Machine-learning estimates, not calculations

Within estimated HSE06, a Be–Be defect pair (Be_i–Be_i) in orthorhombic hafnium oxide (HfO2) in Pca21 is found to have a binding energy for Fermi level in the middle of the gap (positive if bound) of -0.5 eV. Within ML-predicted HSE06, a Fe–Hf defect pair (Fe_Hf–Hf_i) in monoclinic hafnium zirconium oxide (HfZrO4) in Pc (ordered alloy) is found to have a binding energy for (Fe_Hf-Hf_i)⁺² formed from Fe_Hf⁻² + Hf_i⁺⁴ (positive if bound) of 2.92 eV. A Fe–Te defect pair (Fe_Zn–Te_Zn) in zinc telluride (ZnTe) was studied in ML-HSE06, where its binding energy for Fermi level at the valence band maximum (positive if bound) equals 0.06 eV. A B–N defect pair (B_Si–N_i) in 4H-SiC was studied in ML-HSE06, where its binding energy for Fermi level in the middle of the gap (positive if bound) equals 1.66 eV. Si on Ga's site next to interstitial Be in wurtzite GaN in P63mc was studied in ML-HSE06, where its binding energy for Fermi level at the valence band maximum (positive if bound) equals -0.97 eV. A Sc–Na defect pair (Sc_C–Na_i) in diamond (C) was studied in ML-estimated HSE06, where its binding energy for (Sc_C-Na_i)⁰ formed from Sc_C⁻¹ + Na_i⁺¹ (positive if bound) equals 1.9 eV. An Al–Sc defect pair (Al_Si–Sc_Si) in β-Si3N4 was studied in estimated HSE06, where its binding energy for (Al_Si-Sc_Si)⁰ formed from Al_Si⁰ + Sc_Si⁰ (positive if bound) equals 0.38 eV. Within ML-HSE06, a Sr–O defect pair (Sr_Zr–O_i) in baddeleyite (ZrO2) is found to have a binding energy for (Sr_Zr-O_i)⁻⁴ formed from Sr_Zr⁻² + O_i⁻² (positive if bound) of -0.13 eV. Substitutional P adjacent to vanadium at an interstitial site in Si was studied in estimated HSE06, where its binding energy for Fermi level in the middle of the gap (positive if bound) equals -0.22 eV. Within ML-HSE06, a Te–W defect pair (Te_O–W_In) in bixbyite In2O3 in Ia-3 is found to have a binding energy for (Te_O-W_In)⁺¹ formed from Te_O⁰ + W_In⁺³ + 2 e⁻ (positive if bound) of 0.56 eV. A N–Pt defect pair (N_Ge–Pt_Ge) in Ge was studied in estimated HSE06, where its binding energy for neutral pair from neutral constituents (positive if bound) equals 1.25 eV. Nb on B's site next to P on N's site in BN in F-43m was studied in ML-estimated HSE06, where its binding energy for (Nb_B-P_N)⁺¹ formed from Nb_B⁺¹ + P_N⁰ (positive if bound) equals 0.23 eV. Within estimated HSE06, a Zn antisite on the Ga site adjacent to vanadium at an interstitial site in monoclinic indium gallium zinc oxide (InGaZnO4) in P2/m (ordered alloy) is found to have a binding energy for Fermi level at the valence band maximum (positive if bound) of 1.06 eV. Within estimated HSE06, a Fe–S defect pair (Fe_Si–S_N) in sinoite (Si2N2O) is found to have a binding energy for Fermi level at the valence band maximum (positive if bound) of 0.54 eV. Within surrogate HSE06, a Be–Cd defect pair (Be_Ga–Cd_Ga) in gallium arsenide (GaAs) is found to have a binding energy for (Be_Ga-Cd_Ga)⁻² formed from Be_Ga⁻¹ + Cd_Ga⁻¹ (positive if bound) of -0.24 eV. La on Cd's site next to Si on Te's site in zinc-blende CdTe in F-43m was studied in estimated HSE06, where its binding energy for (La_Cd-Si_Te)⁻¹ formed from La_Cd⁺¹ + Si_Te⁻² (positive if bound) equals 0.88 eV. An Al–Li defect pair (Al_In–Li_i) in indium phosphide (InP) was studied in ML-predicted HSE06, where its binding energy for (Al_In-Li_i)⁺¹ formed from Al_In⁰ + Li_i⁺¹ (positive if bound) equals -0.06 eV. A Li–Cr defect pair (Li_Sc–Cr_i) in cubic Sc2O3 in Ia-3 was studied in surrogate HSE06, where its binding energy for (Li_Sc-Cr_i)⁻¹ formed from Li_Sc⁻² + Cr_i⁺¹ (positive if bound) equals 1.34 eV. Within ML-HSE06, an Al–Ni defect pair (Al_Zn–Ni_i) in zinc oxide (ZnO) is found to have a binding energy for Fermi level at the conduction band minimum (positive if bound) of -0.07 eV. Within surrogate HSE06, Br on O's site next to interstitial C in α-quartz SiO2 in P3221 is found to have a binding energy for (Br_O-C_i)⁻³ formed from Br_O⁻¹ + C_i⁻² (positive if bound) of 0.03 eV. La on Hf's site next to interstitial Fe in HfSiO4 in I41/amd was studied in ML-estimated HSE06, where its binding energy for (La_Hf-Fe_i)⁺³ formed from La_Hf⁰ + Fe_i⁺³ (positive if bound) equals 1.57 eV. Within surrogate HSE06, a F–S defect pair (F_O–S_O) in cuprite Cu2O is found to have a binding energy for neutral pair from neutral constituents (positive if bound) of 0.09 eV. Within estimated HSE06, a N–Pt defect pair (N_Si–Pt_Si) in zinc blende SiGe (ordered alloy) is found to have a binding energy for (N_Si-Pt_Si)⁻² formed from N_Si⁻¹ + Pt_Si⁻¹ (positive if bound) of 0.31 eV. Within ML-estimated HSE06, a Na–vacancy defect pair (Na_Ge–v_Ge) in α-quartz GeO2 in P3121 is found to have a binding energy for (Na_Ge-v_Ge)⁺¹ formed from Na_Ge⁺¹ + v_Ge⁰ (positive if bound) of 3.86 eV. Within surrogate HSE06, a Ge–Zn defect pair (Ge_Ga–Zn_Ga) in β-Ga2O3 is found to have a binding energy for (Ge_Ga-Zn_Ga)⁰ formed from Ge_Ga⁺¹ + Zn_Ga⁻¹ (positive if bound) of 0.52 eV. Lu on W's site next to interstitial W in 2H-WSe2 in P63/mmc was studied in surrogate HSE06, where its binding energy for (Lu_W-W_i)⁺¹ formed from Lu_W⁻¹ + W_i⁺² (positive if bound) equals 1.46 eV. A Fe–vacancy defect pair (Fe_Zn–v_Zn) in zinc selenide (ZnSe) was studied in ML-HSE06, where its binding energy for (Fe_Zn-v_Zn)⁻² formed from Fe_Zn⁰ + v_Zn⁻² (positive if bound) equals 0.04 eV. Within ML-estimated HSE06, a La–Mo defect pair (La_Al–Mo_Al) in alpha-Al2O3 is found to have a binding energy for (La_Al-Mo_Al)⁺² formed from La_Al⁰ + Mo_Al⁺² (positive if bound) of 0.34 eV.